Surrogate-model predictions

When F-43m InP(110) on Pm-3m CsBr(110) is calculated with ML-estimated r2SCAN+rVV10, the work of separation is 0.39 J/m².
When tetragonal TiH2(101) grown on α-Al(100) is calculated with ML-estimated r2SCAN+rVV10, the work of separation is 2.05 J/m².